Rough figures, taken from calculations and perturbed at random.

We consider a Ga–Si defect pair (GaAs–SiAs) in zinc-blende GaAs (F-43m), for which the approximate HSE06 hybrid DFT binding energy for neutral pair from neutral constituents (> 0 is attractive) is 0.43 eV.
In approximate HSE06 hybrid DFT, the binding energy for neutral pair from neutral constituents (> 0 is attractive) associated with a Sb–Sn defect pair (SbSi–SnSi) in diamond cubic Si is about -0.01 eV.
If approximate HSE06 hybrid DFT is used for an Y–vacancy defect pair (YAl–VN) in wurtzite AlN, the resulting binding energy for neutral pair from neutral constituents (> 0 is attractive) is 1.24 eV.
Approximate HSE06 hybrid DFT binding energy for neutral pair from neutral constituents (> 0 is attractive) for a F–F defect pair (FN–FN) in wurtzite GaN (P63mc): 1.45 eV.
Going by approximate HSE06 hybrid DFT, the binding energy for neutral pair from neutral constituents (> 0 is attractive) for a Sb–F defect pair (Sb_Si–F_i) in diamond cubic Si (Fd-3m) should be 1.55 eV.
Here the binding energy for neutral pair from neutral constituents (> 0 is attractive) for Zr on La's site next to a vacancy of La in hexagonal La2O3 (P-3m1) (remark: the host may rearrange around Zr_La–v_La(0); a level of Zr_La(0) may be missing; the host may rearrange around v_La(0)) is given by approximate HSE06 hybrid DFT as about 4.7 eV.
